# Output of a DFT surrogate for possibly hypothetical materials (not simulated directly)

With ML-r²SCAN+rVV10, we obtain for a (10-14)-oriented surface of CaNi2Si (space group P6_3/mmc) an E_vac − EF of 3.7 eV.

With ML-r2SCAN, we obtain for a (100)-oriented surface of CaLuF5 (space group C2/c) a specific surface energy of 0.5 J m-2.

Calculations on Pu4In28Pt7Au (space group I4/mmm) with ML-r2SCAN yield a ΔEf of -0.5 eV atom⁻¹.

Calculations on Nb5V7O30 (space group P2) with ML-r2SCAN yield a K0 of 62 GPa.